The (11-20) face of hexagonal Ga2HfGe [P6_3/mmc] was studied in an ML model of the study of adsorption in HSE06+D4 (starting from r2SCAN+rVV10's structures), where its ΔE_ads of O (HSE06-D4) equals -1.39 eV.
the interface of In0.1875Ga0.8125As0.625Sb0.375 with InxGa1−xAs (x = 0.3125) on a (001) InP substrate was studied in ML-HSE06 + spin-orbit coupling (remark: this method failed a lab check), where its CBO (In0.3125Ga0.6875As relative to In0.1875Ga0.8125As0.625Sb0.375) equals -0.25 eV.
Within ML-HSE06, the (11-20) face of trigonal AlCoCu2O4 [P-3m1] (from the bulk band edges) is found to have a valence band maximum below the vacuum level of 5.62 eV.
Cl on O's site in SbOF [Pnma] was studied in ML-DD-RSH-CAM (remark: further charges may be stable), where its (0/-) charge transition level above the VBM equals 3.93 eV.